orthorhombic PtNi(SeO$_3$)$_2$ (Pnma, orthorhombic) by ML-r²SCAN+U → m$_h$* 2.88 m_e
monoclinic Cr$_4$CuSiRh$_4$ (Pm, monoclinic) by ML-r²SCAN → predicted bandgap energy 0.00 eV
SiNF7 (R3m) by ML-r²SCAN+rVV10 → bulk modulus B 12.1 GPa
tetragonal LaNiCo$_3$ (I4mm, tetragonal), (112) face by ML-RPBE → E$_{ads}$ of CO (RPBE) -1.85 eV
monoclinic HoOF (P2$_1$/c, monoclinic) by ML-r²SCAN+rVV10 → formation energy -3.92 eV per atom
rhombohedral SrMn$_3$Zn (R3m, rhombohedral) by ML-r²SCAN → formation energy 0.06 eV per atom
trigonal Zr$_3$TiSe$_2$C$_2$ (P3m1, trigonal) by ML-r²SCAN → room-temperature resistivity 27.3 uOhm cm
Sr3Zn2Sn3 (Cmcm) by ML-r²SCAN → predicted bandgap energy 0.00 eV
Al12Ag30Sn3Pt2 (Fmmm) by ML-r²SCAN → formation energy -0.09 eV per atom
stack with Ag oxide between amorphous SiO$_2$ and amorphous HfO$_2$ by ML-r²SCAN (remark: a learned potential made the glass; this method failed a lab check; the HfO2 is largely crystalline) → V$_{th}$ shift -0.945 V
trigonal TaW$_3$N$_6$ (P-31m, trigonal) by ML-r²SCAN → elastic shear modulus 186 GPa
orthorhombic GaRhSe$_3$ (Pnma, orthorhombic) by ML-r²SCAN → m$_h$* 1.62 m_e
Pbcm PbO(100) on Pmn21 N2SO7(110) by ML-r²SCAN+rVV10 with HSE06 band edges → ΔE$_v$ (PbO relative to N$_2$SO$_7$) 3.23 eV
tetragonal InRb$_2$AlS$_4$ (I-42m, tetragonal), neutral Al vacancy (VAl), Al-rich by ML-r²SCAN → defect formation energy 6.31 eV
monolayer BiOCl on an AuIn$_2$ (111) electrode by ML-r²SCAN+rVV10 with HSE06 band edges (remark: this method failed a lab check) → Schottky barrier Φ$_n$ -0.29 eV
orthorhombic TlCu$_2$O$_2$ (Imma, orthorhombic) by ML-r²SCAN and HSE06 → low-frequency dielectric constant 14.4
Al$_{0.0625}$Ga$_{0.9375}$As$_{0.375}$P$_{0.625}$/GaAs$_{1-x}$P$_x$ (x = 0.4375), strained to GaAs (001) by ML-HSE06 + SOC (remark: this method failed a lab check) → ΔE$_v$ (Al$_{0.0625}$Ga$_{0.9375}$As$_{0.375}$P$_{0.625}$ relative to GaAs$_{0.5625}$P$_{0.4375}$) -0.08 eV
monoclinic C$_{12}$H$_8$N$_4$NiO$_2$ (P2$_1$/c, monoclinic) by ML-r²SCAN → m$_h$* 5.0 m_e
amorphous HfO$_2$ covered by crystalline TiTa by ML-r²SCAN (remark: a learned potential made the glass) → work per unit area to separate the interface without relaxation 3.88 J/m2
monoclinic Cu$_2$Al$_2$SeS$_3$ (C2, monoclinic), Cu vacancy (VCu) by ML-r²SCAN with HSE06 band edges (remark: further charges may be stable) → charge-state transition level (0/−) referenced to the VBM 0.18 eV
orthorhombic YSbSe$_4$ (Pnma, orthorhombic), Sb/Se site exchange, charge: 0 by ML-r²SCAN+rVV10 → defect formation energy E$_{form}$ of a closely spaced antisite pair 2.24 eV
hexagonal MnGe$_2$ (P6$_3$/mmc, hexagonal) by ML-r²SCAN → bulk modulus B 75 GPa
amorphous Pd46Mg24Ti16Ta14 oxide by ML-r²SCAN (remark: a learned potential made the glass) → E$_{form}$ -2.22 eV per atom
rhombohedral CeBS$_3$ (R32, rhombohedral) by ML-r²SCAN → m$_h$* 23.2 m_e
Sr2La2FeTi3SiN7 (P21/m) by ML-r²SCAN → elastic shear modulus 60 GPa
Sr2NiIr (R3m) by ML-r²SCAN+rVV10 → bulk modulus B 33.1 GPa
C15H10N2OS (P-1) by ML-r²SCAN → elastic shear modulus 4.9 GPa
Fe5CoGa2 (P-4m2), (118) surface by ML-r²SCAN → specific surface energy 2.07 J/m2
Er2CSe (P63/mmc) by ML-r²SCAN+rVV10 → elastic shear modulus 85 GPa
Hf$_{0.51}$Ba$_{0.38}$Zr$_{0.11}$O$_x$ glass by ML-r²SCAN+rVV10 (remark: a learned potential made the glass) → E$_{form}$ -3.56 eV per atom
monoclinic Y$_2$GeO$_5$ (20-1) deposited on cubic CaO (100) by ML-r²SCAN+rVV10 with HSE06 band edges → ΔE$_v$ (Y$_2$GeO$_5$ relative to CaO) -1.10 eV
tetragonal ScRh$_4$Cd$_3$ (I4/mmm, tetragonal), (100) face by ML-r²SCAN → workfunction 4.40 eV